Machine-learning estimates, not calculations

## β-Ga2O3 [C2/m], Ba_Ga-Mo_Ga complex
ML-HSE06 results
binding energy for E_F pinned at the conduction band's bottom: 0.07 eV